Estimates, from a fitted model

# ML-estimated fundamental band gap [eV]; ML-estimated enthalpy of formation ΔH_f [eV per atom]; ML-estimated fusion temperature [kelvins]
P2/c Ce0.25C25.75H16O2, 1.91, 0.00, 568
Ba2.95Ca0.05Al2As4 (Pnma, No. 62), 1.32, -1.11, 1591
CuO9V3, 1.68, -2.06, 1068
Mg0.92Cd0.08InAlTe4, 1.89, -0.65, 1135
KZr2SiSbS8, 2.18, -1.26, 1214
R-3m AgIn0.9Sn0.1O2, 2.99, -1.25, 1542
K2Se3Zn2 (P2_1/c, No. 14), 2.94, -1.15, 1179
Cs2Ge2Hg3S8, 2.80, -0.67, 916